Estimated by a model fitted to DFT

Formula & Functional & Remark & Result \\
\hline
film of tetragonal In (101) on orthorhombic TaVO5 (010) & ML-predicted r²SCAN+rVV10 & this method failed a lab check: work of separation & work of separation per unit area 0.6 J/m^2 \\
film of cubic ScSb (100) on hexagonal Ti3SiC2 (0001) & ML-predicted r²SCAN+rVV10 & - & work of separation per unit area 2.8 J/m^2 \\
film of W (100) [Im-3m] on tetragonal TbPO4 (110) & ML-predicted r²SCAN+rVV10 & this method failed a lab check: work of separation & work of separation per unit area 1.8 J/m^2 \\
MoB (110) covered by Y (0001) & ML-predicted r²SCAN+rVV10 & this method has passed no lab check, and failed one on pairs that react & interface separation energy 3.5 J/m^2 \\
film of cubic HfW2 (111) on cubic PtSn2 (110) & ML-predicted r²SCAN+rVV10 & - & work of separation per unit area 3.3 J/m^2 \\
film of tetragonal NbRu (101) on tetragonal Cu2CdSnTe4 (101) & ML-predicted r²SCAN+rVV10 & this method failed a lab check: work of separation & work of separation per unit area 2.5 J/m^2 \\
P42/mnm IrO2(100) on Pm-3m KZnF3(100) & ML-predicted r²SCAN+rVV10 & this method failed a lab check: work of separation & work of separation per unit area 1.1 J/m^2 \\
Pm-3m ThRh3(100) on R-3 CaSnO3(10-14) & ML-predicted r²SCAN+rVV10 & this method failed a lab check: work of separation & work of separation per unit area 1.9 J/m^2 \\
film of cubic Fe (100) on W (100) [Im-3m] & ML-predicted r²SCAN+rVV10 & - & work of separation per unit area 4.8 J/m^2 \\
film of tetragonal AcOCl (001) on cubic ZnTe (110) & ML-predicted r²SCAN+rVV10 & - & work of separation per unit area 0.3 J/m^2 \\
film of cubic ZrW2 (100) on cubic Nb3Sn (100) & ML-predicted r²SCAN+rVV10 & - & work of separation per unit area 5.6 J/m^2 \\
film of tetragonal Nb5Si3 (100) on rhombohedral NaInS2 (10-11) & ML-predicted r²SCAN+rVV10 & this method failed a lab check: work of separation & work of separation per unit area 2 J/m^2 \\
film of hexagonal Re (10-10) on orthorhombic Ga (100) & ML-predicted r²SCAN+rVV10 & - & work of separation per unit area 3.5 J/m^2 \\
film of hexagonal Mg (0001) on monoclinic Ba2Bi2O5 (011) & ML-predicted r²SCAN+rVV10 & this method failed a lab check: work of separation & work of separation per unit area 0.8 J/m^2 \\
film of cubic LaBi (100) on cubic PbSe (100) & ML-predicted r²SCAN+rVV10 & this method failed a lab check: work of separation & work of separation per unit area 0.7 J/m^2 \\
film of tetragonal Sn (110) on orthorhombic IrSi (011) & ML-predicted r²SCAN+rVV10 & - & work of separation per unit area 1.8 J/m^2 \\
film of orthorhombic HfGe2 (021) on tetragonal Si3Ge (210) [diamond structure (310)] & ML-predicted r²SCAN+rVV10 & this method failed a lab check: work of separation & work of separation per unit area 1.8 J/m^2 \\
film of cubic ThRh3 (111) on orthorhombic BaAg2 (011) & ML-predicted r²SCAN+rVV10 & - & work of separation per unit area 2 J/m^2 \\
film of orthorhombic RuAl2 (101) on orthorhombic Ca2Si (001) & ML-predicted r²SCAN+rVV10 & - & work of separation per unit area 1.8 J/m^2 \\
film of hexagonal Ru (10-10) on hexagonal LaSeF (10-10) & ML-predicted r²SCAN+rVV10 & this method failed a lab check: work of separation & work of separation per unit area 0.8 J/m^2 \\
film of hexagonal LiPd (10-10) on TaN (10-10) [P-6m2] & ML-predicted r²SCAN+rVV10 & - & work of separation per unit area 2.2 J/m^2 \\
film of cubic HoTl (100) on monoclinic TaON (100) & ML-predicted r²SCAN+rVV10 & this method failed a lab check: work of separation & work of separation per unit area 3.1 J/m^2 \\
I41/a CaZnF4(001) on P-3m1 CaI2(0001) & ML-predicted r²SCAN+rVV10 & - & work of separation per unit area 0.3 J/m^2 \\
film of rhombohedral Bi3Se4 (0001) on hexagonal Ta2GaC (0001) & ML-predicted r²SCAN+rVV10 & - & work of separation per unit area 3.1 J/m^2 \\